Q: What does an ML model of the study of adsorption in HSE06 (starting from r2SCAN's structures) give for a CaAl₂HfO₆(1 1 0) slab (C2/c)?
A: The ΔE_ads(H₂O) at the HSE06 level is -1.05 eV.

Task: estimate the ML-DFT (r2SCAN) result for amorphous SiO2/HfO2 with an oxide layer of 75% Zr and 25% Rb (remark: a learned potential made the glass; this method failed a lab check; the HfO2 is largely crystalline).
Answer: shift in threshold voltage -0.674 V

Task: estimate the ML-DFT (r2SCAN) result for SmAl4As5 (P21) (temperature: 300).
Answer: isotope-pure κ_ph at T = 300 K, averaged over directions (BTE, r2SCAN) 6.6 W/mK

Q: What does ML-DFT-PBEsol give for a CrRh₄Ga₃(1 1 4) slab (I4/mmm)?
A: The WF is 4.86 eV.

Task: estimate the ML-r2SCAN+rVV10 result for amorphous 34.2Bi₂O₃·65.8SiO₂ (remark: a learned potential made the glass).
Answer: formation energy relative to the pure elements -2.21 eV atom⁻¹

Q: What does ML-r2SCAN with HSE06's shift give for amorphous 61.3Nb₂O₅·38.7BaO (remark: a learned potential made the glass; this method failed a lab check)?
A: The predicted optical gap E_opt from Tauc extrapolation is 4.38 eV.

Task: estimate the ML model of a learned potential result for amorphous S13Ge15Te72.
Answer: mass density 5.13 g cm⁻³

Task: estimate the ML-r2SCAN+rVV10 with HSE06 band edges result for Fd-3m ZnRh2O4(100) on F-43m GaAs(100), fit 2.
Answer: valence band lineup (ZnRh₂O₄ measured from GaAs) -0.96 eV

Task: estimate the ML-DFT (r2SCAN) result for ordered Hf₁.₅Ti₀.₅Zn (P4mm).
Answer: bulk modulus B_0 118 GPa

Q: What does ML-r2SCAN+rVV10 give for titanium(0001) [P6₃/mmc] on a calcium peroxide (001) [I4/mmm] substrate (remark: this method failed a lab check)?
A: The work of separation W_sep is 6.96 J/m^2.

Q: What does ML-r2SCAN+rVV10 with HSE06 band edges give for the interface between beryllium(0001) and silica(001) (α-cristobalite structure)?
A: The n-type Schottky barrier height is 3.03 eV.

Q: What does ML-r2SCAN+rVV10 give for the interface between calcium(111) and magnesium aluminate (001) (spinel type) (remark: this method failed a lab check)?
A: The work of separation W_sep is 0.70 J/m^2.